Estimated by a model fitted to DFT

[ML-predicted r2SCAN+rVV10] WN(0001) (P6̄m2) grown on Ag₂SeO₄(001) (Fddd) (remark: this method failed a lab check: work of separation): work of separation (WoS) = 4.44 J/m²
[ML-predicted r2SCAN+rVV10] Cu₂HgGeS₄(001) (I4̄2m) grown on Ca₃Ti₂O₇(100) (Cmc2₁): work of separation (WoS) = 0.87 J/m²
[ML-predicted r2SCAN+rVV10] WSi₂(001) (I4/mmm) grown on Zr₂Si(101) (I4/mcm): work of separation (WoS) = 3.95 J/m²
[ML-predicted r2SCAN+rVV10] Im-3m Fe(100) on Pnma GdAlO3(100) (remark: this method failed a lab check: work of separation): work of separation (WoS) = 1.74 J/m²
[ML-predicted r2SCAN+rVV10] VTc(111) (Pm3̄m) grown on Mo(110) (Im3̄m): work of separation (WoS) = 4.95 J/m²
[ML-predicted r2SCAN+rVV10] Ni₂In₃(101̄0) (P3̄m1) grown on YSi(001) (Cmcm): work of separation (WoS) = 2.3 J/m²
[ML-predicted r2SCAN+rVV10] ZrH₂(112) (I4/mmm) grown on CsICl₂(112̄0) (R3̄m) (remark: this method failed a lab check: work of separation): work of separation (WoS) = 1.8 J/m²
[ML-predicted r2SCAN+rVV10] HgPo(110) (Fm3̄m) grown on LaNi₂(111) (Fd3̄m): work of separation (WoS) = 2.34 J/m²
[ML-predicted r2SCAN+rVV10] Im-3m K(100) on I4/mcm Mo2B(001): work of separation (WoS) = 1.28 J/m²
[ML-predicted r2SCAN+rVV10] P42/mnm IrO2(100) on Cmcm ScGe(111): work of separation (WoS) = 4.16 J/m²
[ML-predicted r2SCAN+rVV10] Pd₃Te₂(021) (Cmcm) grown on YSF(0001) (P6₃/mmc) (remark: this method failed a lab check: work of separation): work of separation (WoS) = 0.47 J/m²
[ML-predicted r2SCAN+rVV10] Ba₂Nb₅O₉(001) (P4/mmm) grown on Mo₃Ga(110) (Pm3̄n): work of separation (WoS) = 2.46 J/m²